SrRhPtSi (Cmcm)
functional: ML-DFT-r2SCAN
formation energy: -0.99 eV/atom

InAlP<sub>2</sub>(110)–Pt<sub>2</sub>Si interface
functional: ML-DFT-r2SCAN
interface energy: 0.66 J m⁻²

trigonal Tl<sub>3</sub>Ga<sub>5</sub>Ge(11-20) slab (P3m1)
functional: ML-BEEF-vdW, on RPBE's structures
energy of adsorption E<sub>ad</sub> of nitrogen at the BEEF-vdW level: 0.50 eV

In<sub>0.5625</sub>Ga<sub>0.4375</sub>As<sub>0.5</sub>P<sub>0.5</sub>/Al<sub>0.5</sub>Ga<sub>0.5</sub>As<sub>0.25</sub>Sb<sub>0.75</sub> heterojunction, pseudomorphic on GaAs(001)
functional: ML-HSE06 + SOC
remark: this method failed a lab check
hole barrier from In<sub>0.5625</sub>Ga<sub>0.4375</sub>As<sub>0.5</sub>P<sub>0.5</sub> into Al<sub>0.5</sub>Ga<sub>0.5</sub>As<sub>0.25</sub>Sb<sub>0.75</sub>: -0.81 eV

3C-SiC(110)–MgIn interface
functional: ML-r²SCAN with HSE06 band edges
remark: this method failed a lab check
electron barrier height: 0.72 eV

Hf6NiBi2 (P-62m)
functional: ML-DFT-r2SCAN
plasma frequency: 3.24 eV

a-TaO<sub>1.82</sub>N<sub>0.45</sub>/GaAs
functional: ML-r²SCAN with hybrid band edges
remark: a learned potential made the glass; this method failed a lab check
conduction band offset (CBO, Ta<sub>1</sub>O<sub>1.82</sub>N<sub>0.45</sub> relative to GaAs): 0.81 eV

LiPr2Ni2 (Cmmm), (112) surface
functional: ML-RPBE
RPBE adsorption energy of S: -2.71 eV